# Values estimated by a neural network for real and hypothetical materials

We ran ML-DFT-r2SCAN on AlRh6V (space group P4/mmm) and found that its cohesive energy is 5.59 eV/atom.